# Surrogate-model predictions for materials that may not exist

With ML-DFT-r2SCAN, we obtain for amorphous La57Si29Ta14 oxide (remark: a learned potential made the glass) an estimated electronic gap counting tail states of 4.3 eV. With ML-r2SCAN+rVV10 with HSE06 band edges, we obtain for a hexagonal TaB2(10-12)/brownmillerite Ba2In2O5(100) Schottky contact (remark: this method failed a lab check) a Schottky barrier Φn of 0.2 eV. With ML-r2SCAN+rVV10, we obtain for Pm-3m LaZn(100) on P-4m2 AlGaAs2(100) [zincblende (110)] (remark: this method failed a lab check) an interfacial work of separation of 2.0 J m-2. Calculations on ZrAg/β-Ga2O3(001) with ML-r2SCAN with HSE06 band edges (remark: this method failed a lab check) yield a Schottky barrier Φn of -0.1 eV. With ML-RPBE, we obtain for TbCo3Mg2(11-20) (P6/mmm) a work function of 3.5 eV. With ML-r2SCAN with HSE06 band edges, we obtain for Ni on Mg's site in CaMg(SbO4)F (C2/c) (remark: further charges may be stable) an acceptor ionization energy (−1/0) of 5.0 eV. With ML-r2SCAN+rVV10, we obtain for Ge4Te3S(001) (P2/c) (from the bulk band edges) an E_vac − E_VBM of 4.3 eV. With ML-DFT-r2SCAN, we obtain for crystalline W3ZrN4 in contact with a-ZrO2 (remark: a learned potential made the glass) a work of separation with slabs frozen at the interface geometry of 1.6 J m-2.